Estimated by a model fitted to DFT

| Formula | Theory | Interface separation energy [J/m2] |
|---|---|---|
| P42/mnm CoGa3(001) on Cmcm LaRh(010) | surrogate r²SCAN+rVV10 | 2.2 |